Machine-learning estimates, not calculations

Calculations on Cd occupying one Al site and the Ga-on-Al substitution side by side in α-Al2O3 with ML-HSE06 yield a binding energy for Cd_Al(+1) + Ga_Al(0) → Cd_Al–Ga_Al(+1) of 0.06 eV.
With ML-predicted HSE06, we obtain for a single In atom replacing Si in the first coordination shell of the B_Si substitutional defect in sinoite (Si2N2O) a binding energy of the -1 complex of 0.66 eV.
Calculations on the nearest-neighbour configuration of the Hf_i defect and La at a site normally held by Hf in monoclinic HfO2 with ML-predicted HSE06 yield a neutral complex dissociation energy of 4.8 eV.
Calculations on substitutional I on the C sublattice beside Ca substituting for C in diamond (C) with ML-HSE06 (remark: shallow levels aren't counted) yield a location of ε(0/-1) above the valence band edge of 3.59 eV.